Machine-learning estimates, not calculations

Crystal & Functional & Remark & Work of separation [J/m²] \\
\hline
R-3m PdCoO2(0001) on C2/m Pt3Si(11-1) & estimated r2SCAN+rVV10 & - & 4.56 \\
Pb(111) on N-ended Ta2N(11−21) (ε-Fe2N structure) & estimated r2SCAN+rVV10 & this method has passed no lab check, and failed one on pairs that react & 0.93 \\
L12 ScRh₃(111) covered by hexagonal NbAu₂(10-10) & estimated r2SCAN+rVV10 & - & 5.23 \\
monoclinic Ni₃Sn₄(001) covered by rhombohedral Sb(0001) & estimated r2SCAN+rVV10 & - & 1.01 \\
tetragonal Nb₅Se₄(110) covered by α-Ti₂Se(100) & estimated r2SCAN+rVV10 & - & 2.26 \\
cubic BaF₂(111) covered by trigonal TiTe₂(0001) & estimated r2SCAN+rVV10 & this method failed a lab check: work of separation & 0.22 \\
tetragonal InGaAs₂(100) [zincblende (110)] covered by rutile-type IrO₂(101) & estimated r2SCAN+rVV10 & this method failed a lab check: work of separation & 1.55 \\
α-Al(111) covered by TiAl3-type NbGa₃(101) & estimated r2SCAN+rVV10 & - & 2.5 \\
Fd-3m LaNi2(100) on I4/mmm TiAl3(112) & estimated r2SCAN+rVV10 & - & 3.04 \\
cubic LaP(100) covered by tetragonal Zr₉S₂(001) & estimated r2SCAN+rVV10 & this method failed a lab check: work of separation & 1.95 \\
tetragonal SnO₂(101) covered by rhombohedral NiS(10-11) & estimated r2SCAN+rVV10 & this method failed a lab check: work of separation & 1.29 \\
hexagonal AuSn(10-11) covered by Cu3Au-type NbIr₃(110) & estimated r2SCAN+rVV10 & - & 3.51 \\
trigonal NiTe₂(0001) covered by hexagonal NbSe₂(0001) & estimated r2SCAN+rVV10 & - & 0.44 \\
orthorhombic Ca₂Si(100) covered by Co2Si-type Ni₂Ge(001) & estimated r2SCAN+rVV10 & this method failed a lab check: work of separation & 2.23 \\
F-43m AlP(111)B on F-43m GaAs(111)A & estimated r2SCAN+rVV10 & - & 2.68 \\
monoclinic LaNbO₄(010) covered by B2 YbIn(111) & estimated r2SCAN+rVV10 & this method failed a lab check: work of separation & 0.95 \\